Output of a DFT surrogate for possibly hypothetical materials (not calculations):

## Rh2AuGa3Al4 [P-4m2]
ML-r2SCAN meta-GGA results
mean interband ε″ (800–2500 nm): 32

## Zr15Hg3PtRh [R-3]
ML-r2SCAN meta-GGA results
R(550 nm): 62 %

## Bi2TeSeO [P212121], at 300 K
ML-r²SCAN+rVV10 results
median mean free path of heat-carrying phonons: 11 nm

## Ca3Sc4CuO10 [R-3m]
ML-r²SCAN+rVV10 results
elastic modulus (E): 160 GPa

## Ga2GeO4(OH)2 [Pna21]
ML-r2SCAN meta-GGA results
estimated min. direct gap (incl. SOC): 3.7 eV

## DyKOSe [P4/nmm]
ML-r2SCAN meta-GGA results
remark: 4f levels left out
dE_g/dP: 30 meV/GPa

## Ge3S5 [R-3m]
ML-r²SCAN+rVV10 results
longitudinal speed of sound: 4.2 km s⁻¹

## Rb2PuO2Br4 [Imm2]
ML-r²SCAN+rVV10 results
bandgap calculated with spin–orbit coupling (SOC): 0.9 eV

## MgCdTeSe [R3m], nitrogen at the selenium position, Δμ at the growth limit of lowest defect ΔHf
ML-r²SCAN+rVV10 with HSE06 band edges results
remark: further charges may be stable
E_form at the VBM (q = -1): 2.4 eV

## Ca7Ni12WO32 [P42/m]
ML-r²SCAN+U results
first moment of the normalized phonon density of states: 393 1/cm

## CsMnOCl6 [P312]
ML-r²SCAN+U+rVV10 results
in-plane (ab) hole effective mass: 9 m0

## Ge0.96875Sn0.03125/Ge on Si0.6875Ge0.3125(001)
ML-HSE06 + spin-orbit coupling results
estimated Eg(Ge): 0.59 eV